Calculated results with some random noise added

According to approximate DFT-r2SCAN, H(i) diffusion in zircon-type ZrSiO4 (q=+1) has a migration barrier (along [0 0 1]) of 0.31 eV. According to approximate DFT-HSE06, diffusion of the Sn(Al)-V(Al) complex in corundum aluminum(III) oxide (q=-2) (remark: 1 of the search's elastic bands or relaxations gave no result, which could hide a lower path) has a migration barrier (within the (0 0 1) plane) of 1.58 eV. At the approximate DFT-r2SCAN level, diffusion of the Nb(Hf)-V(Hf) complex in monoclinic hafnium(IV) oxide (q=-3) shows a migration barrier (along [0 0 1]) of 3.33 eV. At the approximate DFT-r2SCAN level, diffusion of the Mg(Zn)-V(Zn) complex in zinc monoxide (q=-2) shows a migration barrier (within the (0 0 1) plane) of 0.76 eV. According to approximate DFT-r2SCAN, Mg(i) diffusion in aluminium nitride (q=+2) has a migration barrier (within the (0 0 1) plane) of 1.88 eV. According to approximate DFT-r2SCAN, diffusion of the Sn(In)-V(In) complex in bixbyite diindium trioxide (q=-2) has a migration barrier (in all three dimensions) of 2.71 eV. According to approximate DFT-HSE06, Ar(i) diffusion in monoclinic zirconium(IV) oxide (q=0) has a migration barrier (within the (1 0 0) plane) of 1.98 eV.